ML-r2SCAN predicts that ZnMgSe₂ (space group Cm, monoclinic) (at 300 K) has a frequency below which heat is carried (50%) of 42.3 cm-1.
ML-r2SCAN predicts that GaTi₆Dy₂Na₃O₁₈ (space group P2₁/c, monoclinic) (at 300 K) has a frequency below which heat is carried (50%) of 57.5 cm-1.
ML-r2SCAN+rVV10 predicts that Mg₅Hf₅Se₉O₆ (space group P1, triclinic) (at 300 K) has a frequency below which heat is carried (50%) of 39.1 cm-1.
ML-r2SCAN gives Na₅NCl₂ (space group R3̄m, rhombohedral) (at 300 K) a frequency below which heat is carried (50%) of 65.4 cm-1.
ML-r2SCAN+rVV10 predicts that GaO (space group P6₃/mmc, hexagonal) (at 300 K) has a frequency below which heat is carried (50%) of 83.0 cm-1.
ML-r2SCAN predicts that V₂ZrBaO₈ (space group P3̄, trigonal) (at 300 K) has a frequency below which heat is carried (50%) of 87.4 cm-1.
ML-r2SCAN predicts that LaSiAlO₅ (space group P3₁, trigonal) (at 300 K) has a frequency below which heat is carried (50%) of 56.5 cm-1.
ML-r2SCAN predicts that HfMgTeO₆ (space group P4₂nm, tetragonal) (at 300 K) has a frequency below which heat is carried (50%) of 68.8 cm-1.
ML-r2SCAN predicts that Hg₃Be₅Te₆O₂ (space group P1, triclinic) (at 300 K) has a frequency below which heat is carried (50%) of 24.4 cm-1.
ML-r2SCAN+rVV10 predicts that Te₂SO₇ (space group Pmn2₁, orthorhombic) (at 300 K) has a frequency below which heat is carried (50%) of 41.3 cm-1.
ML-r2SCAN+U gives NiCo2F6 (space group P42/mnm) (at 300 K) a frequency below which heat is carried (50%) of 85.2 cm-1.
ML-r2SCAN+rVV10 predicts that Na2ScGaBr6 (space group R3) (at 300 K) has a frequency below which heat is carried (50%) of 24.6 cm-1.
ML-r2SCAN gives Sc₄In₃LaO₁₂ (space group Pm, monoclinic) (at 300 K) a frequency below which heat is carried (50%) of 55.9 cm-1.
ML-r2SCAN gives GaScYLaO₆ (space group P4̄2₁m, tetragonal) (at 300 K) a frequency below which heat is carried (50%) of 57.8 cm-1.
ML-r2SCAN predicts that HgAg₂I₆Cl₃O₂₄ (space group Pbca, orthorhombic) (at 300 K) has a frequency below which heat is carried (50%) of 27.6 cm-1.
ML-r2SCAN predicts that Cr₄InCsS₈ (space group F4̄3m, cubic) (at 300 K) has a frequency below which heat is carried (50%) of 56.9 cm-1.
ML-r2SCAN+rVV10 predicts that Ba6SeO5 (space group C2/m) (at 300 K) has a frequency below which heat is carried (50%) of 38.4 cm-1.
ML-r2SCAN+rVV10 predicts that ZnInO₂F (space group P4mm, tetragonal) (at 300 K) has a frequency below which heat is carried (50%) of 61.6 cm-1.
ML-r2SCAN predicts that YBa₂SbO₆ (space group C2/m, monoclinic) (at 300 K) has a frequency below which heat is carried (50%) of 98 cm-1.
ML-r2SCAN+U gives MgNi2F6 (space group P42/mnm) (at 300 K) a frequency below which heat is carried (50%) of 92 cm-1.
ML-r2SCAN gives Cs2YMg2FeH12 (space group P-3m1) (at 300 K) a frequency below which heat is carried (50%) of 46.2 cm-1.
ML-r2SCAN predicts that Sc₂SrSi₃O₁₀ (space group P2₁/m, monoclinic) (at 300 K) has a frequency below which heat is carried (50%) of 67.2 cm-1.
ML-r2SCAN gives MoBi₆O₉Cl₆ (space group P2₁/m, monoclinic) (at 300 K) a frequency below which heat is carried (50%) of 41.9 cm-1.
ML-r2SCAN gives CaGeOS2 (space group P212121) (at 300 K) a frequency below which heat is carried (50%) of 43.7 cm-1.
ML-r2SCAN+U predicts that NiCaO₂ (space group Pmmn, orthorhombic) (at 300 K) has a frequency below which heat is carried (50%) of 86.3 cm-1.
ML-r2SCAN gives PdCaSr₃O₆ (space group R3̄c, rhombohedral) (at 300 K) a frequency below which heat is carried (50%) of 73.7 cm-1.
ML-r2SCAN+rVV10 predicts that Sn₂In₃₁NbMg₂Sb₃P₃₃ (space group P1̄, triclinic) (at 300 K) has a frequency below which heat is carried (50%) of 33.1 cm-1.
ML-r2SCAN+rVV10 gives FrSbS₃ (space group P2₁, monoclinic) (at 300 K) a frequency below which heat is carried (50%) of 22.2 cm-1.
ML-r2SCAN predicts that Cd₆Be₂ScKS₁₀ (space group P6₃/mmc, hexagonal) (at 300 K) has a frequency below which heat is carried (50%) of 43.9 cm-1.
ML-r2SCAN+rVV10 gives ScKSe₂ (space group R3̄m, rhombohedral) (at 300 K) a frequency below which heat is carried (50%) of 75.5 cm-1.
ML-r2SCAN predicts that KP₅ (space group Pnma, orthorhombic) (at 300 K) has a frequency below which heat is carried (50%) of 83.9 cm-1.
ML-r2SCAN predicts that PMgO2 (space group P63/mmc) (at 300 K) has a frequency below which heat is carried (50%) of 115 cm-1.